compound & space group & method & reflectivity at 650 nm [%] \\
\hline
rhombohedral Ir$_3$Mn$_2$Se$_2$ & R$\bar{3}$m & ML-r2SCAN meta-GGA & 51 \\
RbLi4Cu3F12 & Im-3 & ML-r2SCAN meta-GGA & 9 \\
tetragonal Lu$_2$Ca$_2$Sn & P4$_2$/mnm & ML-r2SCAN meta-GGA & 54 \\
monoclinic Ni$_2$Cu$_2$Zn$_3$ & C2/m & ML-r2SCAN meta-GGA & 62 \\
hexagonal ErMgPb & P6$_3$mc & ML-r2SCAN meta-GGA & 52 \\
orthorhombic LiFePd & Imma & ML-r2SCAN meta-GGA & 61 \\
TmNiAl2 & Imma & ML-r2SCAN meta-GGA & 56 \\
orthorhombic ErAl & Pnma & ML-r2SCAN meta-GGA & 55 \\
orthorhombic SrIrAl$_3$ & Pnma & ML-r2SCAN meta-GGA & 52 \\
tetragonal La$_{16}$Mg$_3$ZnN$_{18}$ & P4mm & ML-r2SCAN meta-GGA & 23 \\
tetragonal Sc$_3$In$_2$Al & P4/mmm & ML-r2SCAN meta-GGA & 49 \\
orthorhombic CaAu$_4$Ti$_5$ & Immm & ML-r2SCAN meta-GGA & 55 \\
orthorhombic BaSrPu$_4$Zn$_2$N$_8$ & Cmcm & ML-r2SCAN meta-GGA & 27 \\
orthorhombic HfNb$_2$Si$_6$ & C222 & ML-r2SCAN meta-GGA & 48 \\
orthorhombic PdAgGa$_4$ & Fddd & ML-r2SCAN meta-GGA & 67 \\
tetragonal Mg$_8$TiAg$_3$ & P4$_2$/mnm & ML-r2SCAN meta-GGA & 73 \\
cubic Sr$_8$Y$_5$Al$_2$In$_5$ & F$\bar{4}$3m & ML-r2SCAN meta-GGA & 54 \\
tetragonal HfRh$_3$Zn$_2$ & P4/mmm & ML-r2SCAN meta-GGA & 52 \\
orthorhombic Ti$_3$MoGa$_2$ & Cmmm & ML-r2SCAN meta-GGA & 57 \\
orthorhombic LaAgGa & Pnma & ML-r2SCAN meta-GGA & 54 \\
hexagonal Zr$_2$Co$_3$Ga & P6$_3$/mmc & ML-r2SCAN meta-GGA & 61 \\
monoclinic Ag$_7$Au$_4$Sb & C2/m & ML-r2SCAN meta-GGA & 77 \\
trigonal Ta$_3$VC$_2$As$_2$ & P3m1 & ML-r2SCAN meta-GGA & 56 \\
Zr3Ga3FeRuW & R3m & ML-r2SCAN meta-GGA & 54 \\
tetragonal GdCuGeF & P4/nmm & ML-r2SCAN meta-GGA & 41 \\
orthorhombic ScAu$_5$Cu$_2$ & Immm & ML-r2SCAN meta-GGA & 62 \\
hexagonal TiRh$_6$P$_4$ & P$\bar{6}$ & ML-r2SCAN meta-GGA & 52 \\
hexagonal Sr$_2$Ag$_2$BiAs & P$\bar{6}$m2 & ML-r2SCAN+rVV10 & 45 \\
hexagonal Ba$_3$AuAl$_3$Ge$_2$ & P$\bar{6}$2m & ML-r2SCAN meta-GGA & 56 \\
tetragonal VNi$_8$ & I4/mmm & ML-r2SCAN meta-GGA & 71 \\
Ag3Rh4Si2 & I4/m & ML-r2SCAN meta-GGA & 57 \\
monoclinic Ca$_3$La$_7$Ni$_{15}$P$_6$Au & C2 & ML-r2SCAN meta-GGA & 53 \\